Task: estimate the ML-r²SCAN result for calcium pentafluoroaluminate (space group P212121, orthorhombic).
Answer: phonon contribution to the static permittivity 4.28

Q: What does ML-r2SCAN and r2SCAN+rVV10 give for Ga2SSe2 (space group R3m, rhombohedral)?
A: The phonon contribution to the static permittivity is 3.43.

Q: What does ML-r²SCAN give for ferric molybdate (space group Pbcn, orthorhombic)?
A: The phonon contribution to the static permittivity is 6.1.

Q: What does ML-r²SCAN give for europium indium vanadium oxide (EuInV2O8) (space group I-4m2, tetragonal)?
A: The phonon contribution to the static permittivity is 10.7.

Task: estimate the ML-r²SCAN result for CaCdO6TiZr (space group P42, tetragonal).
Answer: phonon contribution to the static permittivity 53

Q: What does ML-r2SCAN+rVV10 and HSE06 give for cesium sodium bromide (Cs2NaBr3) (space group P21, monoclinic)?
A: The phonon contribution to the static permittivity is 3.02.

Task: estimate the ML-r2SCAN+U+rVV10 and HSE06 result for Co4F2O7SiTe (space group P21/m, monoclinic).
Answer: phonon contribution to the static permittivity 5.0

Q: What does ML-r²SCAN give for lithium calcium silicide (Li2CaSi) (space group Fm-3m, cubic)?
A: The phonon contribution to the static permittivity is 17.2.

Q: What does ML-r2SCAN and r2SCAN+rVV10 give for Ag4CdFe2O8Sn (space group P-1, triclinic)?
A: The phonon contribution to the static permittivity is 5.2.

Q: What does ML-r2SCAN and PBEsol+U give for barium iridium phosphide (BaIr2P2) (space group P3221, trigonal)?
A: The phonon contribution to the static permittivity is 12.3.

Task: estimate the ML-r²SCAN result for As6Ca13P16Si (space group P-1, triclinic).
Answer: phonon contribution to the static permittivity 7.2

Q: What does ML-r2SCAN+U and HSE06 give for lead tungsten oxide (Pb3W2O9) (space group R-3c, rhombohedral)?
A: The phonon contribution to the static permittivity is 38.9.

Q: What does ML-r2SCAN and r2SCAN+rVV10 give for KNaS (space group Pnma)?
A: The phonon contribution to the static permittivity is 4.03.

Q: What does ML-PBEsol+U give for Mn2HfSe4 (space group P2/m)?
A: The phonon contribution to the static permittivity is 20.7.

Q: What does ML-r2SCAN and r2SCAN+rVV10 give for Bi4Te5O (space group Cm)?
A: The phonon contribution to the static permittivity is 58.

Task: estimate the ML-r²SCAN result for BaCaV4N8 (space group P-31m).
Answer: phonon contribution to the static permittivity 12.2

Task: estimate the ML-r²SCAN result for O4Ra2Si (space group Pnma, orthorhombic).
Answer: phonon contribution to the static permittivity 13.3

Task: estimate the ML-r²SCAN result for As3Nb3O20Pr3Tl (space group P-1, triclinic).
Answer: phonon contribution to the static permittivity 15.9

Task: estimate the ML-r2SCAN+U+rVV10 and HSE06 result for Mo2Se2Te4V (space group P3m1, trigonal).
Answer: phonon contribution to the static permittivity 0.68

Q: What does ML-r2SCAN and r2SCAN+rVV10 give for rubidium cadmium palladium chloride (Rb2Cd2PdCl8) (space group C2/m, monoclinic)?
A: The phonon contribution to the static permittivity is 3.08.

Q: What does ML-r²SCAN give for lithium zinc phosphate (space group P-421m, tetragonal)?
A: The phonon contribution to the static permittivity is 3.21.

Q: What does ML-r²SCAN give for Ba2CaN2O12Si6 (space group P-3, trigonal)?
A: The phonon contribution to the static permittivity is 6.0.

Q: What does ML-r²SCAN give for Mg3N2 (space group R-3c)?
A: The phonon contribution to the static permittivity is 6.6.

Q: What does ML-r²SCAN give for Bi2Ca2O2S3 (space group C2/m, monoclinic)?
A: The phonon contribution to the static permittivity is 44.7.